Estimated by a model fitted to DFT

surrogate r2SCAN+rVV10 predicts that a ZrRu(111)/WS2(0001) junction (remark: this method failed a lab check: work of separation) has an interfacial work of separation of 1.58 J/m².
surrogate r2SCAN+rVV10 gives an Ir4Si5(001)/ZrH2(101) junction an interfacial work of separation of 3.27 J/m².
surrogate r2SCAN+rVV10 predicts that a CuCl(110)/NbFeSb(110) junction has an interfacial work of separation of 1.39 J/m².
surrogate r2SCAN+rVV10 predicts that a TiSi(110)/Lu(0001) junction has an interfacial work of separation of 2.96 J/m².
surrogate r2SCAN+rVV10 predicts that Cmcm ScGe(111) on I4/mcm Zr2Ni(211) has an interfacial work of separation of 2.91 J/m².
surrogate r2SCAN+rVV10 gives a PtSn(10-10)/PtSe2(0001) junction an interfacial work of separation of 0.62 J/m².
surrogate r2SCAN+rVV10 predicts that Pbcn FeAl3Si2(001) on Pm-3m BaNbO3(100) has an interfacial work of separation of 2.48 J/m².
surrogate r2SCAN+rVV10 gives a Mn2Au(001)/ZnO(0001)B junction (remark: this method failed a lab check: work of separation) an interfacial work of separation of 2.61 J/m².